Surrogate-model predictions (not simulated directly)

- Ca13O10F6 (C2/c): ML-r2SCAN predicted E_gap 4.48 eV
- YPt4Au4 (I4/mmm): ML-r2SCAN Drude plasma frequency 5.11 eV